Please note that all values here are machine-learned estimates of the indicated method's results, not actual calculations or measurements. Some random noise has been added.

According to ML-predicted HSE06, the E_bind for neutral pair from neutral constituents (positive if bound) for a Cr interstitial defect adjacent to a Se-on-O substitution (Cr_i–Se_O) in fluorite CeO2 equals 0.46 eV.
We report the ML-predicted r2SCAN dopant segregation energy for an extra Fe atom between lattice sites at the interface of Si(001) with an overlayer of TiPt3 (remark: an idealized interface) as -1.3 eV.
For the binding energy E_b (neutral defects, energy cost of separating the pair) of a P–Cu defect pair (P_Hf–Cu_i) in zircon-type HfO4Si, ML-predicted HSE06 yields 3.7 eV.
For Pd(111) deposited over H at an areal density of 9.7 nm^-2 on MoO2(100) (tugarinovite type) (remark: not checked against measurements), ML-predicted r2SCAN gives the interfacial work of separation as 0.8 J/m^2.
For the incremental interstitial binding energy for a vacancy with four N on neighbouring lattice sites in Ge after capturing the Hf_i defect (remark: all defects neutral), the ML-predicted HSE06 value is 3.81 eV.
[ML-predicted r²SCAN+rVV10] The work of separation (relaxed separated slabs minus the joined interface, per unit area, with the impurity on its preferred side) for Mo(110) bonded to NbB(010) (CrB type) with B at 0.17 monolayer coverage in between (remark: this method has passed no lab check, and failed one on pairs that react) is about 5.01 J/m^2.
Based on ML-predicted r2SCAN, the work of separation after relaxation for the Ir(111)/Al2O3(01-12) (corundum structure) boundary decorated with O at an areal density of 13.4 nm^-2 (remark: not checked against measurements) is estimated at 0.6 J/m^2.
ML-predicted HSE06 | the product of one Cl atom adsorbed on the sheet falling into the S monovacancy in 1L WS2 | pair dissociation energy (energy needed to split the neutral pair into isolated neutral defects) | 3.7 eV
ML-predicted r²SCAN+rVV10 work of separation after relaxation for the Ni(111)/Pt-terminated PtCoO2(0001) (delafossite type) junction incorporating 10.4 Cr atoms per square nanometre (remark: this method has passed no lab check, and failed one on pairs that react): 5.1 J/m^2.
For an overlayer of In(101) on TiN(110) (rock salt type) with O at a dose of 1.3e15 cm^-2 at the buried interface (remark: this method has passed no lab check, and failed one on pairs that react), we find the ML-predicted r²SCAN+rVV10 work of separation after relaxation to be about 1.1 J/m^2.
At the ML-predicted HSE06 level, the pairing energy (positive means attraction) for neutral pair from neutral constituents for As on Te's site next to interstitial Ag in ZnTe (F-43m) is about 2.3 eV.
Modelling Sb(0001)/Sc2O3(110) (bixbyite type) with 6.6 S atoms per square nanometre between film and substrate (remark: this method failed a lab check: a work of adhesion's change between two substrates) with ML-predicted r²SCAN+rVV10, one finds that the relaxed work of separation (cost per unit area of detaching the film, with the impurity on the more favourable face) is about 0.57 J/m^2.
Evaluating the dopant segregation energy (best interface site relative to the semiconductor interior, negative if the interface is preferred) for the B_Si substitutional defect sitting between the Re film and the SiGe(110) surface (remark: an idealized interface) with ML-predicted r2SCAN gives -1.1 eV.
The solute segregation energy (energy with the dopant at its preferred interface site less that with it in the semiconductor) for substitutional B on the Si site at the GdSi2 (ThSi2 type)/Si(110) interface (remark: an idealized interface), according to ML-predicted r2SCAN, is -0.9 eV.
